A fitted model's guesses for real and hypothetical materials (not calculations).

- a-ZrO2 with a Pt3Os overlayer: ML-DFT-r2SCAN (remark: a learned potential made the glass) unrelaxed work of separation 1.6 J m⁻²
- a-Al2O3 with a crystalline Ta3ZrC4 overlayer, with 4.5 O/nm² at the interface: ML-DFT-r2SCAN (remark: a learned potential made the glass) unrelaxed work of separation 2.4 J m⁻²
- a-HfSiO4 with a crystalline W3MoC4 overlayer: ML-DFT-r2SCAN (remark: a learned potential made the glass) unrelaxed work of separation 0.8 J m⁻²
- a-ZrO2 with a TaPt overlayer: ML-DFT-r2SCAN (remark: a learned potential made the glass) unrelaxed work of separation 3.3 J m⁻²
- a-ZrO2 with a SbFe overlayer: ML-DFT-r2SCAN (remark: a learned potential made the glass) unrelaxed work of separation 0.2 J m⁻²
- IrZn on amorphous HfO2: ML-DFT-r2SCAN (remark: a learned potential made the glass) unrelaxed work of separation 1.5 J m⁻²
- a-ZrO2 with a Ti3Ba overlayer: ML-DFT-r2SCAN (remark: a learned potential made the glass) unrelaxed work of separation 2.9 J m⁻²
- a-ZrO2 with a crystalline Tc overlayer: ML-DFT-r2SCAN (remark: a learned potential made the glass) unrelaxed work of separation 2.4 J m⁻²
- crystalline Hf3YC4 on amorphous SiO2: ML-DFT-r2SCAN (remark: a learned potential made the glass) unrelaxed work of separation 2.8 J m⁻²
- a-HfSiO4 with a crystalline CaZrN2 overlayer, with 2 O/nm² at the interface: ML-DFT-r2SCAN (remark: a learned potential made the glass) unrelaxed work of separation 2.5 J m⁻²
- a-HfSiO4 with a crystalline TaPd overlayer: ML-DFT-r2SCAN (remark: a learned potential made the glass) unrelaxed work of separation 1.9 J m⁻²
- crystalline Nb3TaN4 on amorphous Al2O3 with 2 O/nm² between them: ML-DFT-r2SCAN (remark: a learned potential made the glass) unrelaxed work of separation 3.2 J m⁻²
- a-HfO2 with a largely disordered Zr3Tc overlayer: ML-DFT-r2SCAN (remark: a learned potential made the glass) unrelaxed work of separation 3.8 J m⁻²
- crystalline Nb3Pd on amorphous ZrO2: ML-DFT-r2SCAN (remark: a learned potential made the glass) unrelaxed work of separation 3.3 J m⁻²
- a-HfO2 with a crystalline YMoN2 overlayer: ML-DFT-r2SCAN (remark: a learned potential made the glass) unrelaxed work of separation 2.5 J m⁻²
- a-Al2O3 with a crystalline Ta3SiN4 overlayer: ML-DFT-r2SCAN (remark: a learned potential made the glass) unrelaxed work of separation 1.3 J m⁻²